1. ErYAl<sub>2</sub>O<sub>6</sub> (erbium yttrium aluminum oxide) (Pmc2<sub>1</sub>, #26): ML-r2SCAN meta-GGA mean electron mass 1.39 m_e
2. PbGa2S4 (Cccm): ML-r2SCAN meta-GGA mean electron mass 0.64 m_e
3. C22H20N2O8 (P-1): ML-r2SCAN meta-GGA mean electron mass 6.0 m_e
4. Bi3SBr7 (P3m1): ML-r2SCAN+rVV10 mean electron mass 0.50 m_e
5. Sr5Nd2GaSbO12 (Pmc21): ML-r2SCAN meta-GGA mean electron mass 0.53 m_e
6. NbInAs2O8 (Pnna): ML-r2SCAN, without spin-orbit coupling, over all directions mean electron mass 2.10 m_e
7. C<sub>16</sub>H<sub>26</sub>B<sub>2</sub>N<sub>2</sub>O<sub>8</sub> (P-1, #2): ML-r2SCAN+rVV10 mean electron mass 6.3 m_e
8. RbAg<sub>2</sub>AuS<sub>2</sub> (rubidium silver gold sulfide) (C2/m, #12): ML-r2SCAN+rVV10 mean electron mass 0.42 m_e
9. Ga<sub>2</sub>Se<sub>2</sub>S (Cc, #9): ML-r2SCAN meta-GGA mean electron mass 0.227 m_e
10. H<sub>7</sub>C<sub>8</sub>N (Ama2, #40): ML-r2SCAN meta-GGA mean electron mass 2.71 m_e
11. RbTaCl<sub>6</sub> (rubidium tantalum chloride) (C2/c, #15): ML-r2SCAN+rVV10 mean electron mass 3.8 m_e
12. ZrTl<sub>2</sub>Ga<sub>2</sub>Ni<sub>8</sub>O<sub>16</sub> (R3, #146): ML-r2SCAN+U mean electron mass 0.37 m_e
13. Ag<sub>2</sub>ZnPtS<sub>4</sub> (silver zinc platinum sulfide) (P3m1, #156): ML-r2SCAN+rVV10 mean electron mass 0.35 m_e
14. C<sub>3</sub>H<sub>5</sub>CuIN<sub>3</sub>S (P2<sub>1</sub>/c, #14): ML-r2SCAN+rVV10 mean electron mass 5.2 m_e
15. Ag<sub>5</sub>Br<sub>2</sub>F<sub>3</sub> (C2/m, #12): ML-r2SCAN meta-GGA mean electron mass 0.33 m_e
16. Y<sub>2</sub>TeS<sub>4</sub> (I4/m, #87): ML-r2SCAN+rVV10 mean electron mass 0.43 m_e
17. Tl2CdCl4 (P4/mmm): ML-r2SCAN+rVV10 mean electron mass 0.53 m_e
18. C<sub>12</sub>H<sub>8</sub>CoN<sub>10</sub> (C2/m, #12): ML-r2SCAN+rVV10 mean electron mass 13.7 m_e
19. KBiO<sub>2</sub> (potassium bismuth oxide) (C2/c, #15): ML-r2SCAN meta-GGA mean electron mass 0.63 m_e
20. Ba<sub>2</sub>Si<sub>3</sub>O<sub>8</sub> (dibarium trisilicate) (C2/m, #12): ML-r2SCAN meta-GGA mean electron mass 0.52 m_e
21. LaGdAuSe<sub>3</sub> (lanthanum gadolinium gold selenide) (Pnma, #62): ML-r2SCAN+rVV10 mean electron mass 1.35 m_e
22. Cs<sub>5</sub>OBr<sub>2</sub>I (P1, #1): ML-r2SCAN+rVV10 mean electron mass 0.41 m_e
23. KCa<sub>2</sub>Cr<sub>2</sub>F<sub>11</sub> (potassium calcium chromium fluoride) (I4/mmm, #139): ML-r2SCAN+U mean electron mass 4.0 m_e
24. K<sub>2</sub>TaCl<sub>4</sub>F<sub>2</sub> (C2/m, #12): ML-r2SCAN+rVV10 mean electron mass 14.7 m_e
25. SrAs4 (P41212): ML-r2SCAN+rVV10 mean electron mass 0.96 m_e
26. Rb2FeTiO4 (I-4): ML-r2SCAN+U+rVV10 mean electron mass 1.14 m_e
27. ordered Bi<sub>2</sub>Te<sub>1.5</sub>S<sub>1.5</sub> (Cm, #8): ML-r2SCAN+rVV10 mean electron mass 0.219 m_e
28. K<sub>3</sub>Ca<sub>2</sub>SbO<sub>6</sub> (C2/m, #12): ML-r2SCAN meta-GGA mean electron mass 0.47 m_e
29. CuMgMnF6 (P-31c): ML-r2SCAN meta-GGA mean electron mass 6.5 m_e
30. ordered K<sub>0.5</sub>Li<sub>0.5</sub>YS<sub>2</sub> (Cmcm, #63): ML-r2SCAN+rVV10 mean electron mass 0.61 m_e
31. C<sub>7</sub>H<sub>9</sub>N<sub>3</sub>O<sub>2</sub> (P-1, #2): ML-r2SCAN meta-GGA mean electron mass 5.7 m_e
32. Ba<sub>2</sub>NpSi<sub>3</sub>O<sub>9</sub> (P6<sub>3</sub>/m, #176): ML-r2SCAN meta-GGA mean electron mass 2.68 m_e